Estimates, from a fitted model

For each compound: ML-estimated bandgap [eV]; ML-estimated elastic modulus E [gigapascals]; ML-estimated high-frequency dielectric constant; ML-estimated volume per atom [Å³]
Ama2 LiGdGeS4: 3.09, 56, 5.7, 22
gallium calcium niobium oxide (GaCa2NbO6): 3.88, 211, 4.3, 11.5
Cs2Sn0.85Ge0.15As2: 1.22, 20.1, 6.1, 39
dysprosium lutetium fluoride (Dy0.3Lu0.7F3): 9.88, 118, 2.3, 12.7
samarium lutetium sulfide (SmLu3S6): 2.12, 93, 6.5, 22
Zn2NaBCl2O3: 6.17, 37.3, 2.4, 18.7
Si0.59Ge0.41C: 2.69, 415, 6.9, 11.0
silver gallium indium telluride (AgGa0.3In0.7Te2): 1.06, 41.4, 9, 32
SnHo2AgNaS6: 1.99, 62, 5.9, 22
mercury indium lead sulfide (HgIn2PbS5): 1.81, 55, 8, 23
cesium rubidium palladium bromide (Cs1.8Rb0.2PdBr6): 1.55, 15.2, 4.5, 33
titanium magnesium oxide (Ti0.8Mg0.2O2): 3.15, 225, 5.0, 11.1
NaH2C3S: 2.88, 17.2, 3.6, 13.0
cesium cerium silver telluride (Cs2CeAg3Te4): 1.26, 30.9, 6.7, 34
Bi2S2IF: 1.42, 39.1, 9, 25
Mo2O11Sr2V2: 1.46, 89, 3.9, 13.8